However they are worded, all statements below give machine-learned estimates of the named method's results, not calculations or measurements. Some random noise has been added.

For Ru(0001) on TiO2(110) (rutile structure) with 2.6 S atoms per square nanometre trapped beneath the film (remark: this method failed a lab check: a work of adhesion's change between two substrates), the ML-r2SCAN+rVV10 relaxed interfacial work of separation is 0.6 J/m2.
The ML-r2SCAN functional places the separation energy per unit area (after relaxation, impurity kept on the side that minimizes the energy) for an overlayer of Pb(001) on RhSi(110) (FeSi structure) with H at 1.44 monolayer coverage at the buried interface (remark: not checked against measurements) at about 0.3 J/m².
The ML-HSE06 result for the sequential binding energy (energy with which the preformed neutral cluster holds one further neutral interstitial) of the complex formed when the Cr interstitial joins the dopant-decorated vacancy GaV in silicon is 2.77 eV.
Next is a vacancy on the Mo sublattice and O occupying one Mo site in adjacent positions in the monolayer MoTe2 lattice, where ML-HSE06 puts the pair binding energy (energy of the isolated neutral defects minus that of the neutral pair) at about 1.0 eV.
System: Zn(0001) on orthorhombic perovskite-type LaScO3(100) with an amount of H equivalent to 2/3 ML trapped beneath the film (remark: not checked against measurements); functional: ML-r2SCAN; work of adhesion (energy per area to part the interface into relaxed surfaces, leaving the impurity where the energy is lower): 0.2 J/m2.
At the ML-r2SCAN+rVV10 level, the relaxed interfacial work of separation for ReB2(10-10) (rhenium diboride structure) coated with Au(001), with C impurities at 4.6e14 cm⁻² at the boundary (remark: this method has passed no lab check, and failed one on pairs that react) is about 2.8 J/m².
For the relaxed adhesion energy (work per area to split the interface, minimized over which surface keeps the impurity) for the V(110)-on-Zr-ended 211 MAX-type Zr2SnC(0001) interface carrying N at an areal density of 2.0 nm^-2 (remark: this method has passed no lab check, and failed one on pairs that react), the ML-r2SCAN+rVV10 value is 4.5 J/m2.
Entry for a defect pair in zinc-blende GaAs with the V_Ga defect next to one In atom in place of a host Ga atom: ML-HSE06 neutral-state binding energy = 0.5 eV.
ML-HSE06 | a pair of adjacent defects in wurtzite ZnO comprising interstitial Zr and one Nb atom in an interstitial position | pair binding strength (energy by which the neutral pair lies below its separate neutral constituents) | -0.1 eV
The ML-r2SCAN number for the relaxed work of separation (cost per unit area of detaching the film, with the impurity on the more favourable face) of Bi(0001) bonded to W-ended WC(0001) (tungsten carbide structure) with 10.3 atoms of Cl per square nanometre in between (remark: not checked against measurements) is 0.2 J/m².
For Ag(111) bonded to ReB2(11-20) (rhenium diboride structure) with Mg impurities at 1.3e15 cm⁻² in between (remark: not checked against measurements), we find the ML-r2SCAN film-substrate work of separation (including relaxation, with the impurity remaining on the surface where it is more stable) to be about 1.9 J/m2.
The ML-HSE06 functional places the binding energy (cost of moving the two defects far apart, all species neutral) for an interstitial Ta atom in the first coordination shell of interstitial O in SiGe, ordered as zinc blende (the real alloy is random) at about 0.39 eV.
In ML-r2SCAN, the work of separation after relaxation associated with the Cu(001)/VN(110) (rock salt structure) junction incorporating 4.2e14 atoms/cm² of C (remark: not checked against measurements) is about 2.1 J/m².
In ML-r2SCAN, the interface segregation energy associated with Be substituting for Si at the Si(111) face beneath a layer of Pt (remark: an idealized interface) is -1.8 eV.
Turning to a film of Ag(111) on Ca-ended orthorhombic perovskite-type CaSnO3(010) with B at an areal density of 9.6 nm^-2 at the interface (remark: not checked against measurements), the ML-r2SCAN work of separation (relaxed separated slabs minus the joined interface, per unit area, with the impurity on its preferred side) amounts to 1.2 J/m².
[ML-HSE06] The neutral binding energy (referenced to the two isolated neutral defects, positive if pairing is favoured) for Na at an interstitial site as a nearest neighbour of an extra Mo atom between lattice sites in fluorite CaF2 is -0.01 eV.
For the film-substrate work of separation (including relaxation, with the impurity remaining on the surface where it is more stable) of the Mg(0001)-on-V-ended A15-type V3Si(001) interface carrying Mg at 0.42 monolayer coverage (remark: not checked against measurements), ML-r2SCAN yields 1.40 J/m2.
